Machine-learning estimates for real and hypothetical materials (not simulated directly)

| formula | theory | remark | static dielectric constant ε0 |
|---|---|---|---|
| amorphous Al0.69B0.31O1.167N0.222 | ML-r2SCAN | a learned potential made the glass | 7.4 |
| amorphous Al37Si31Ti27Zr5 oxynitride with 6% N | ML-r2SCAN | a learned potential made the glass | 10 |
| amorphous (SnO2)0.64(WO3)0.23(MgO)0.13 | ML-r2SCAN | a learned potential made the glass | 14 |
| amorphous Ga50Se26Sn24 oxide | ML-r2SCAN | a learned potential made the glass | 11 |
| amorphous Sn55Si23Hf12Ga10 oxide | ML-r2SCAN | a learned potential made the glass | 12 |
| amorphous ZrO0.878N0.748 | ML-r2SCAN | a learned potential made the glass | 30 |
| amorphous (HfO2)0.58(TiO2)0.42 | ML-r2SCAN | a learned potential made the glass | 23 |
| amorphous Bi71Zr12Zn9Hf8 oxide | ML-r2SCAN | a learned potential made the glass | 25 |
| amorphous Ga48Fe31Hf21 oxynitride with 76% N | ML-r2SCAN | a learned potential made the glass | 18 |
| amorphous Hf14Si10Se76 | ML-r2SCAN | a learned potential made the glass | 10 |
| amorphous (Ta2O5)0.53(Nb2O5)0.34(Sc2O3)0.13 | ML-r2SCAN | a learned potential made the glass | 20 |
| amorphous Ge28Sb23Se49 | ML-r2SCAN | a learned potential made the glass | 23 |